We used a machine-learned model to estimate what the named method would give for every value below; these are not calculations or measurements. Some random noise has been added.

Result for the Se3V complex in diamond-cubic Ge (Fd3̄m, no. 227), ML-predicted HSE level, full dissociation energy (cost of separating the cluster into a vacancy and individual dopants, all neutral): about 6.74 eV.
The predicted neutral complex binding energy for an extra Zr atom on the monolayer adjacent to a single Al adatom in monolayer MoTe2, using ML-predicted HSE, is 2.3 eV.
The ML-predicted r²SCAN relaxed separation work for a layer of Ir (001) on a substrate of Bi2O3 (010) (bismite structure) with C at an areal density of 7.5 nm^-2 sandwiched between them (remark: not checked against measurements) is 0.6 J m⁻².
As for interstitial platinum complexed with interstitial zinc in sinoite (disilicon dinitride oxide), the binding energy (neutral pair from neutral constituents, > 0 is attractive) with ML-predicted HSE comes out at 1.60 eV.
The ML-predicted HSE data give the binding energy (positive if they attract) (between neutral defects) for B on Ga's site next to interstitial Li in zinc-blende GaAs (F-43m) as 0.28 eV.
Applied to the Na (110)/Al2O3 (0001) (corundum structure) stack with 8.2 atoms/nm² of F between the layers (remark: this method failed a lab check: a work of adhesion's change between two substrates), ML-predicted r²SCAN+rVV10 gives the relaxed work of separation (cost per unit area of detaching the film, with the impurity on the more favourable face) as 1.6 J m⁻².
